Approximate values from a learned model for materials that may not exist (not simulated directly):

Calculations on Gd9Mn4NbRh13 (P2/m) with ML-r²SCAN, quasi-harmonic to first order yield an average linear CTE at 300 K (r2SCAN) of 10 10⁻⁶/K.
Calculations on B20-type MnGe with ML-r²SCAN, quasi-harmonic to first order yield an average linear CTE at 300 K (r2SCAN) of 27 10⁻⁶/K.
With ML-r²SCAN, quasi-harmonic to first order, we obtain for Cu$_{3}$Sb (Pmmn, orthorhombic) an average linear CTE at 300 K (r2SCAN) of 24 10⁻⁶/K.
Calculations on Sc$_{8}$CO$_{3}$N$_{3}$ (R$\bar{3}$m, rhombohedral) with ML-r²SCAN, quasi-harmonic to first order yield an average linear CTE at 300 K (r2SCAN) of 8 10⁻⁶/K.
Calculations on Al$_{2}$V$_{2}$LiC (P6$_{3}$/mmc, hexagonal) with ML-r²SCAN, quasi-harmonic to first order yield an average linear CTE at 300 K (r2SCAN) of 10 10⁻⁶/K.
Calculations on KAl3In6Se9S5 (Pban) with ML-r²SCAN+rVV10 yield an average linear thermal expansion coefficient at 300 K of 12 10⁻⁶/K.
With ML-r²SCAN, quasi-harmonic to first order, we obtain for ZrY$_{2}$O$_{5}$ (Cmcm, orthorhombic) an average linear CTE at 300 K (r2SCAN) of 4 10⁻⁶/K.
Calculations on MgNaSb (P$\bar{4}$3m, cubic) with ML-r²SCAN, quasi-harmonic to first order yield an average linear CTE at 300 K (r2SCAN) of 22 10⁻⁶/K.
With ML-r²SCAN, quasi-harmonic to first order, we obtain for Ru20Al3B6 (Fm-3m) an average linear CTE at 300 K (r2SCAN) of 8 10⁻⁶/K.
Calculations on InCuCa$_{2}$ (Pmmn, orthorhombic) with ML-r²SCAN, quasi-harmonic to first order yield an average linear CTE at 300 K (r2SCAN) of 19 10⁻⁶/K.
Calculations on InLa$_{3}$O (Pm$\bar{3}$m, cubic) with ML-r²SCAN+rVV10, quasi-harmonic to first order yield an average linear CTE at 300 K (r2SCAN) of 10 10⁻⁶/K.
With ML-r²SCAN, quasi-harmonic to first order, we obtain for TiLiCsF$_{6}$ (Pbcn, orthorhombic) an average linear CTE at 300 K (r2SCAN) of 30 10⁻⁶/K.
Calculations on Mn$_{5}$Si (P4/mmm, tetragonal) with ML-r²SCAN, quasi-harmonic to first order yield an average linear CTE at 300 K (r2SCAN) of 15 10⁻⁶/K.
With ML-r²SCAN, quasi-harmonic to first order, we obtain for Ti$_{2}$Li$_{3}$KF$_{12}$ (R$\bar{3}$c, rhombohedral) an average linear CTE at 300 K (r2SCAN) of 30 10⁻⁶/K.
With ML-DFT-r2SCAN, we obtain for Ga$_5$Ge$_3$N$_2$Tm (C2, No. 5) an average linear thermal expansion coefficient at 300 K of 8 10⁻⁶/K.
Calculations on NbHfN$_{2}$ (P6$_{3}$/mmc, hexagonal) with ML-r²SCAN, quasi-harmonic to first order yield an average linear CTE at 300 K (r2SCAN) of 6 10⁻⁶/K.
With ML-r²SCAN, quasi-harmonic to first order, we obtain for PaBO$_{4}$ (P3$_{1}$, trigonal) an average linear CTE at 300 K (r2SCAN) of 5 10⁻⁶/K.
Calculations on Ti3SN (Pm-3m) with ML-r²SCAN, quasi-harmonic to first order yield an average linear CTE at 300 K (r2SCAN) of 9 10⁻⁶/K.
Calculations on Rh$_{3}$SnV$_{18}$Mn$_{5}$ (C2/m, monoclinic) with ML-r²SCAN, quasi-harmonic to first order yield an average linear CTE at 300 K (r2SCAN) of 9 10⁻⁶/K.
With ML-DFT-r2SCAN, we obtain for Sc$_{4}$Si$_{2}$O (I4/mmm, tetragonal) an average linear thermal expansion coefficient at 300 K of 12 10⁻⁶/K.
Calculations on Ga$_{8}$Fe$_{4}$La (I4/mmm, tetragonal) with ML-r²SCAN, quasi-harmonic to first order yield an average linear CTE at 300 K (r2SCAN) of 16 10⁻⁶/K.
Calculations on V3InC (Pm-3m) with ML-r²SCAN, quasi-harmonic to first order yield an average linear CTE at 300 K (r2SCAN) of 7 10⁻⁶/K.
Calculations on Ba3MoN3 (P63/m) with ML-r²SCAN, quasi-harmonic to first order yield an average linear CTE at 300 K (r2SCAN) of 14 10⁻⁶/K.
With ML-r²SCAN, quasi-harmonic to first order, we obtain for Os$_{4}$P$_{6}$N$_{12}$Te (I$\bar{4}$3m, cubic) an average linear CTE at 300 K (r2SCAN) of 3 10⁻⁶/K.
Calculations on Ir$_{3}$Rh$_{2}$ (I4/mmm, tetragonal) with ML-r²SCAN, quasi-harmonic to first order yield an average linear CTE at 300 K (r2SCAN) of 7 10⁻⁶/K.
With ML-r²SCAN+rVV10, quasi-harmonic to first order, we obtain for AlNb$_{2}$As (P6$_{3}$/mmc, hexagonal) an average linear CTE at 300 K (r2SCAN) of 7 10⁻⁶/K.
Calculations on Zn$_{2}$RuY$_{8}$ (C2/m, monoclinic) with ML-DFT-r2SCAN yield an average linear thermal expansion coefficient at 300 K of 11 10⁻⁶/K.
Calculations on NiPd$_{2}$Ti$_{2}$ (Cmcm, orthorhombic) with ML-r²SCAN, quasi-harmonic to first order yield an average linear CTE at 300 K (r2SCAN) of 11 10⁻⁶/K.
Calculations on BaSi (Pnna, orthorhombic) with ML-DFT-r2SCAN yield an average linear thermal expansion coefficient at 300 K of 14 10⁻⁶/K.
With ML-r²SCAN, quasi-harmonic to first order, we obtain for U$_{2}$ScYC$_{4}$ (C2/m, monoclinic) an average linear CTE at 300 K (r2SCAN) of 7 10⁻⁶/K.
Calculations on B2 MgHo with ML-r²SCAN, quasi-harmonic to first order yield an average linear CTE at 300 K (r2SCAN) of 13 10⁻⁶/K.
Calculations on Cr$_{2}$Ge$_{3}$O$_{12}$ (C2/c, monoclinic) with ML-r²SCAN, quasi-harmonic to first order yield an average linear CTE at 300 K (r2SCAN) of 9 10⁻⁶/K.